non-crystalline HfO2-Ta2O5-Al2O3 (molar ratio 71.8:16:12.2) by ML-r2SCAN (remark: a learned potential made the glass) → static relative permittivity εr 17
hexagonal K3As(0001)/cubic NbRuSb(110) heterojunction, fit 2 by ML-r2SCAN+rVV10 with HSE06 band edges → valence-band edge of the film above that of the substrate -0.3 eV
BaCuNi2Pt5Au4 (Pmm2) by ML-r2SCAN → formation enthalpy -0.2 eV per atom
TaIn3Au (R3m) by ML-r2SCAN → bulk modulus B 88 GPa